Calculated results with some random noise added

InGaZnO4 [P2/m], Sn on In's site next to a vacancy of Ga, an ordered alloy
functional: approximate HSE06
remark: the host may rearrange around Sn_In–v_Ga(+1); the host may rearrange around v_Ga(0); v_Ga can rearrange into a lower defect
E_bind for (Sn_In–V_Ga)• formed from Sn_In• + V_Ga× (isolated defects minus complex): 0.08 eV

wurtzite GaN [P63mc], Fe on Ga's site next to Sn on Ga's site
functional: approximate HSE06
E_bind for (Fe_Ga–Sn_Ga)• formed from Fe_Ga× + Sn_Ga• (isolated defects minus complex): 0.19 eV

baddeleyite (O2Zr), fluorine–magnesium complex (F_O–Mg_Zr)
functional: approximate HSE06
E_bind for (F_O–Mg_Zr)′ formed from F_O• + Mg_Zr′′ (isolated defects minus complex): 0.69 eV

Ga2O3 [C2/m], P migration by the interstitial mechanism, β-phase, charge +5
functional: approximate r2SCAN
remark: In r2SCAN a form with the displaced host atom further from the guest, or the host further rearranged, lies up to 0.2 eV below the lowest compact form
migration barrier E_m in the [0 1 0] direction: 2.37 eV

monoclinic HfO2, nitrogen–titanium complex (N_O–Ti_Hf)
functional: approximate HSE06
remark: the host may rearrange around N_O(+3)
E_bind for (N_O–Ti_Hf)••• formed from N_O••• + Ti_Hf× (isolated defects minus complex): 1.02 eV

CdTe (cadmium telluride), chlorine–sodium complex (Cl_Te–Na_Cd)
functional: approximate HSE06
E_bind for (Cl_Te–Na_Cd)× formed from Cl_Te• + Na_Cd′ (isolated defects minus complex): 0.82 eV

4H-CSi, carbon–magnesium complex (C_Si–Mg_Si)
functional: approximate HSE06
trap level E_t − E_v (0/-1): 0.19 eV

Si, germanium–nickel complex (Ge_Si–Ni_i)
functional: approximate HSE06
remark: Ge_Si–Ni_i(0) is lower with its parts further apart
E_bind for (Ge_Si–Ni_i)× formed from Ge_Si× + Ni_i× (isolated defects minus complex): 0.24 eV